Machine-learning estimates, not calculations

β-Ga2O3 (space group C2/m), In on Ga's site next to La on Ga's site by surrogate HSE06 → reaction energy gain for In_Ga(0) + La_Ga(0) → In_Ga–La_Ga(0) -0.01 eV
cubic In2O3, Lu_In-Se_O complex by estimated HSE06 → binding energy (positive if they attract) (Lu_In(0) + Se_O(+4) → Lu_In–Se_O(+4)) 0.14 eV
zinc-blende GaAs (space group F-43m), nearest-neighbor pair of an extra, interstitial carbon atom and substitutional lutetium on the gallium sublattice by ML-predicted HSE06 → equilibrium binding energy at the valence band's top 0.37 eV
sapphire (Al2O3), complex of substitutional P on the Al sublattice and Si replacing an O atom by estimated HSE06 → binding energy associated with P_Al(+2) + Si_O(+6) → P_Al–Si_O(+8) -2.73 eV
zinc-blende CdTe (space group F-43m), Ga on Cd's site next to Hf on Cd's site by surrogate HSE06 → energy released by the reaction Ga_Cd(+1) + Hf_Cd(+2) → Ga_Cd–Hf_Cd(+3) -0.44 eV
beta-Si3N4 (space group P63/m), nearest-neighbor pair of an extra, interstitial silicon atom and substitutional lanthanum on the silicon sublattice by ML-predicted HSE06 → Fermi-level-dependent binding energy at the conduction band's bottom -0.19 eV
monoclinic ZrO2 (space group P21/c), nearest-neighbor pair of Si in place of one Zr atom and C on the Zr site by surrogate HSE06 → binding energy (positive if they attract) (C_Zr(+2) + Si_Zr(+1) → C_Zr–Si_Zr(+3)) 1.08 eV
crystalline InGaZnO4, with Ga and Zn ordered in rows, single Ge atom replacing Ga with Sc substituting for In as its nearest neighbour by ML-estimated HSE06 → energy lowering upon pairing, Ge_Ga(+1) + Sc_In(0) → Ge_Ga–Sc_In(+1) 0.02 eV
polar orthorhombic HfO2, Cu on Hf's site next to Ta on Hf's site by estimated HSE06 → energy gain upon Cu_Hf(-3) + Ta_Hf(-1) → Cu_Hf–Ta_Hf(-4) -0.13 eV
alpha-quartz SiO2, interstitial N with one Se atom in place of a host O atom as its nearest neighbour by ML-HSE06 → binding energy (attraction positive) for Se_O(0) + N_i(-1) → Se_O–N_i(-1) 0.24 eV
diamond cubic Si, Mn on the Si site next to a Si_i interstitial by ML-HSE06 → energy lowering upon pairing, Mn_Si(0) + Si_i(+1) → Mn_Si–Si_i(+1) 2.27 eV
zinc-blende InP (space group F-43m), N on the P site paired with a Li_i interstitial by estimated HSE06 → neutral-state association energy 0 eV